Learned estimates of DFT results for materials that may not exist (not calculations).

Calculations on ScRu2In (Fm-3m) with ML-DFT-r2SCAN yield an interband ε2 (5 eV) of 10.1.

With ML-DFT-r2SCAN, we obtain for AcBa2Bi3O10Th2 (No. 189) an interband ε2 (5 eV) of 2.87.

Calculations on La8Sb3TeO4 (R-3m) with ML-r²SCAN+rVV10 yield an interband ε2 (5 eV) of 7.11.

Calculations on La4N15Ta7Zr6 (No. 8) with ML-DFT-r2SCAN yield an interband ε2 (5 eV) of 6.92.

With ML-DFT-r2SCAN, we obtain for AlAu3Ba2Sn4 (No. 115) an interband ε2 (5 eV) of 5.90.

With ML-DFT-r2SCAN, we obtain for BaPdSn5 (No. 123) an interband ε2 (5 eV) of 4.88.

Calculations on In6ScSr (No. 123) with ML-DFT-r2SCAN yield an interband ε2 (5 eV) of 5.16.

Calculations on Hf2Ir2Y (No. 139) with ML-DFT-r2SCAN yield an interband ε2 (5 eV) of 12.2.

Calculations on GeSbSn (No. 70) with ML-DFT-r2SCAN yield an interband ε2 (5 eV) of 5.54.

With ML-DFT-r2SCAN, we obtain for AuCuSc (No. 194) an interband ε2 (5 eV) of 7.40.

With ML-DFT-r2SCAN, we obtain for Ba8Co3Ga2In6Sr (No. 8) an interband ε2 (5 eV) of 3.92.

With ML-DFT-r2SCAN, we obtain for Ag9Mg2Zn3 (No. 21) an interband ε2 (5 eV) of 3.20.

With ML-r²SCAN+rVV10, we obtain for Br2Cd2Hg3Sb5Te3 (No. 63) an interband ε2 (5 eV) of 6.79.

Calculations on Ba2CaGdS4 (No. 10) with ML-r²SCAN+rVV10 yield an interband ε2 (5 eV) of 4.02.

Calculations on Sr3Pd7Si2 (R-3m) with ML-DFT-r2SCAN yield an interband ε2 (5 eV) of 5.07.

With ML-DFT-r2SCAN, we obtain for Ir6PSiSr2 (No. 166) an interband ε2 (5 eV) of 6.15.

Calculations on BRh2 (No. 43) with ML-DFT-r2SCAN yield an interband ε2 (5 eV) of 9.1.

With ML-DFT-r2SCAN, we obtain for CaRh2Zn2B (P4/mmm) an interband ε2 (5 eV) of 5.98.

Calculations on Hf3VZn2 (No. 65) with ML-DFT-r2SCAN yield an interband ε2 (5 eV) of 8.5.

Calculations on Sb2Se (No. 12) with ML-DFT-r2SCAN yield an interband ε2 (5 eV) of 4.16.

Calculations on AlCrNi6Pt3 (I4/mmm) with ML-DFT-r2SCAN yield an interband ε2 (5 eV) of 5.88.

With ML-DFT-r2SCAN, we obtain for Y10MgTe2As2Au2C (I4mm) an interband ε2 (5 eV) of 7.94.

Calculations on CuRh5Sc6 (No. 71) with ML-DFT-r2SCAN yield an interband ε2 (5 eV) of 13.0.

Calculations on B6TaZr2 (No. 191) with ML-DFT-r2SCAN yield an interband ε2 (5 eV) of 9.8.